Machine-learning estimates, not calculations

Task: estimate the estimated r2SCAN+rVV10 result for P63/mmc ZrNi3(10-11) on I41/a CaMoO4(112) (remark: this method failed a lab check: work of separation).
Answer: work of separation 1.72 J/m²

Task: estimate the estimated r2SCAN+rVV10 result for Pnma TiB(101) on P-62m Pd2Si(10-10).
Answer: work of separation 4.02 J/m²

Q: What does estimated r2SCAN+rVV10 give for P42/mnm TaO2(100) on R-3 CaSnF6(01-12) (remark: this method failed a lab check: work of separation)?
A: The work of separation is 1.25 J/m².

Task: estimate the estimated r2SCAN+rVV10 result for a Cr (100) (Im$\bar{3}$m)/PbF$_2$ (111) (Fm$\bar{3}$m) junction (remark: this method failed a lab check: work of separation).
Answer: work of separation 1.07 J/m²